Estimates, from a fitted model

Columns: ML-estimated forbidden gap [electron volts]; ML-estimated linear thermal expansion coefficient [×10⁻⁶ K⁻¹]
Ag2ZnSnS1.36Se2.64 = 1.48 6.1
Zn0.83Co0.17O = 3.26 5.8
YTlSe2 = 1.54 16
SrAg2SnS4 (I-42d) = 1.63 14
WOS = 1.87 6.1
Cs0.96Rb0.04SnI3 = 1.32 31
HfBr0.5I3.5 = 2.50 27
Cd0.97Al0.03Cr2Se3.88 = 1.27 7.6
HfTe0.16S1.84 = 1.20 11
Cs2Ti0.8Sn0.2Cl6 = 2.51 38
KCsCr2O7 = 2.31 28
PbIrO2Cl = 1.79 12
YCeSe3 = 1.17 13
Sr2TeTa2O10 = 3.79 7.8
Te0.15Ga0.8Sb1.2 = 0.61 10
Y6GeSe10 = 1.69 13